Surrogate-model predictions

{"compound": "o-hafnium oxide", "space_group": "Pca2_1", "system": "B_Hf-Lu_Hf", "method": "estimated HSE06", "pair binding energy (B_Hf′ + Lu_Hf′ -> (B_Hf–Lu_Hf)′′, energy released on pairing) [eV]": 0.14}
{"compound": "4H-silicon carbide", "system": "pair made of copper on the silicon site and vanadium on the silicon site", "method": "surrogate HSE06", "pair binding energy (Cu_Si^{×} + vanadium_Si^{•} -> (Cu_Si–vanadium_Si)^{•}, energy released on pairing) [eV]": 0.29}
{"compound": "CaF2 (calcium fluoride)", "space_group": "Fm-3m", "system": "Hf_i migration, fluorite-type, charge state +2", "method": "surrogate HSE06", "migration barrier [eV]": 2.06}
{"compound": "diamond (carbon)", "system": "Be_C-Ni_i", "method": "ML-HSE06", "remark": "shallow levels aren't counted", "(0/-) thermodynamic transition level above the valence band edge [eV]": 2.24}
{"compound": "HfZrO4", "space_group": "Pc", "system": "Y on Hf's site next to interstitial N, an ordered alloy", "method": "estimated HSE06", "remark": "shallow levels aren't counted", "(3+/2+) thermodynamic transition level above the valence band edge [eV]": 0.65}
{"compound": "2H-WS2", "space_group": "P63/mmc", "system": "Mn on W's site next to a vacancy of W", "method": "surrogate HSE06", "remark": "shallow levels aren't counted", "(0/-) thermodynamic transition level above the valence band edge [eV]": 0.27}
{"compound": "Y2O3 (yttrium oxide)", "space_group": "Ia-3", "system": "B_i migration, bixbyite, charge state +1", "method": "surrogate r2SCAN", "migration barrier [eV]": 1.44}
{"compound": "diamond-cubic germanium", "space_group": "Fd-3m", "system": "Vac_Ge-Co_i", "method": "estimated HSE06", "pair binding energy (Vac_Ge′′′′ + Co_i^{•} -> (Vac_Ge–Co_i)′′′, energy released on pairing) [eV]": 1.73}
{"compound": "NiSi", "space_group": "Pnma", "system": "S migration by the vacancy mechanism, orthorhombic, on Ni's site, paired with a vacancy of Ni", "method": "ML-predicted r2SCAN", "migration barrier [eV]": 2.11}
{"compound": "sinoite (disilicon dinitride oxide)", "system": "Li_Si-H_i", "method": "surrogate HSE06", "pair binding energy (Fermi level at the conduction band minimum, energy released on pairing) [eV]": -1.25}
{"compound": "ZB indium phosphide", "system": "Fe_In-Ga_In", "method": "ML-HSE06", "remark": "shallow levels aren't counted", "(0/-) thermodynamic transition level above the valence band edge [eV]": 0.73}
{"compound": "anatase (titanium dioxide)", "system": "Mg_Ti-Mn_i", "method": "ML-HSE06", "pair binding energy (Fermi level at the host's own trapped hole's level, energy released on pairing) [eV]": 0.4}